BiMg₂ (space group P-3m1, trigonal); ML-r2SCAN+rVV10; largest gap in the phonon spectrum 18 cm^-1
RbCdBr₃ (space group Pnma, orthorhombic); ML-r2SCAN and r2SCAN+rVV10; highest polar LO phonon frequency 181 cm^-1